# Approximate values from a learned model for real and hypothetical materials

1. Fm-3m BaF2(110) on F-43m BN(110): ML-r2SCAN+rVV10 (remark: this method failed a lab check) work of separation 0.76 J/m²
2. BaAg5 (0001)/Ge (110): ML-r2SCAN+rVV10 (remark: this method failed a lab check) work of separation 1.68 J/m²
3. R-3c PrAlO3(11-20) on P-3m1 Ge2Sb2Te5(0001): ML-r2SCAN+rVV10 (remark: this method failed a lab check) work of separation 0.37 J/m²
4. CuAu (110)/TiSi (001): ML-r2SCAN+rVV10 (remark: this method failed a lab check) work of separation 2.86 J/m²
5. YSi (111)/SrMg (100): ML-r2SCAN+rVV10 (remark: this method failed a lab check) work of separation 1.53 J/m²
6. CuAl (001)/ZrRh3 (111), coincidence cell 4: ML-r2SCAN+rVV10 (remark: this method failed a lab check) work of separation 4.15 J/m²
7. BaSnF6 (11-20)/Sb2Te3 (0001): ML-r2SCAN+rVV10 (remark: this method failed a lab check) work of separation 0.18 J/m²
8. Au (100)/Mo5Si3 (100): ML-r2SCAN+rVV10 (remark: this method failed a lab check) work of separation 3.26 J/m²
9. AlN (11-20)/TiSi (110): ML-r2SCAN+rVV10 (remark: this method failed a lab check) work of separation 1.94 J/m²
10. Pd4S (100)/Sc5Si3 (10-10): ML-r2SCAN+rVV10 (remark: this method failed a lab check) work of separation 4.61 J/m²
11. PtCoO2 (0001)/CaSb2O6 (10-11): ML-r2SCAN+rVV10 (remark: this method failed a lab check) work of separation 2.85 J/m²
12. R-3c AlF3(01-12) on Fm-3m NaBr(100), fit 2: ML-r2SCAN+rVV10 (remark: this method failed a lab check) work of separation 0.34 J/m²
13. Rb2S3 (110)/TaBO4 (100): ML-r2SCAN+rVV10 (remark: this method failed a lab check) work of separation 0.50 J/m²
14. ZnGa2O4 (100)/Ge (100), coincidence cell 3: ML-r2SCAN+rVV10 (remark: this method failed a lab check) work of separation 1.81 J/m²
15. AgCl (100)/SrNbO3 (010): ML-r2SCAN+rVV10 (remark: this method failed a lab check) work of separation 1.80 J/m²
16. C2/m TaSb2(10-1) on Pnma Sb2Se3(100): ML-r2SCAN+rVV10 (remark: this method failed a lab check) work of separation 0.28 J/m²
17. YB4 (110)/RbBr (100): ML-r2SCAN+rVV10 (remark: this method failed a lab check) work of separation 0.66 J/m²
18. AlF3 (11-20)/SrTl (110): ML-r2SCAN+rVV10 (remark: this method failed a lab check) work of separation 1.09 J/m²
19. PdAs2 (100)/Ge (100): ML-r2SCAN+rVV10 (remark: this method failed a lab check) work of separation 1.58 J/m²
20. Ni3Si (110)/Ba3As2O8 (0001): ML-r2SCAN+rVV10 (remark: this method failed a lab check) work of separation 1.10 J/m²
21. Im-3m Li(100) on Pm-3m CsPbF3(100): ML-r2SCAN+rVV10 (remark: this method failed a lab check) work of separation 1.07 J/m²
22. V (100)/La2O2Te (101): ML-r2SCAN+rVV10 (remark: this method failed a lab check) work of separation 1.39 J/m²
23. LiBr (100)/tetragonal BaTiO3 (100): ML-r2SCAN+rVV10 (remark: this method failed a lab check) work of separation 0.84 J/m²
24. Pt6Si5 (001)/LiZnN (110): ML-r2SCAN+rVV10 (remark: this method failed a lab check) work of separation 2.64 J/m²
25. TiC (100)/Hf3Ge2 (110): ML-r2SCAN+rVV10 (remark: this method failed a lab check) work of separation 3.21 J/m²
26. FeAl3Si2 (001)/BiGaO3 (001): ML-r2SCAN+rVV10 (remark: this method failed a lab check) work of separation 2.18 J/m²
27. FePt (101)/CaS (100): ML-r2SCAN+rVV10 (remark: this method failed a lab check) work of separation 1.17 J/m²
28. PaIr3 (100)/tetragonal ZrO2 (100), coincidence cell 3: ML-r2SCAN+rVV10 (remark: this method failed a lab check) work of separation 2.30 J/m²
29. HfSe2 (0001)/Ru (0001): ML-r2SCAN+rVV10 (remark: this method failed a lab check) work of separation 1.40 J/m²
30. LiGa (111)/BP (111)B, coincidence cell 2: ML-r2SCAN+rVV10 (remark: this method failed a lab check) work of separation 1.91 J/m²
31. Ga3PO7 (11-20)/CaMg2N2 (0001): ML-r2SCAN+rVV10 (remark: this method failed a lab check) work of separation 2.24 J/m²
32. AuSn4 (010)/Cu2O (110): ML-r2SCAN+rVV10 (remark: this method failed a lab check) work of separation 1.34 J/m²